Estimated by a model fitted to DFT

Ru substituting N and migrating via a N vacancy in ZrN (rock-salt) was studied in surrogate r2SCAN, where its rate-limiting migration barrier equals 3.98 eV.